Estimates from a network trained on simulations for possibly hypothetical materials (not simulated directly)

formula; symmetry; method; strongest infrared line's intensity [km/mol]
BiSbSe2Te; C2, No. 5; ML-r²SCAN+rVV10 and r²SCAN; 802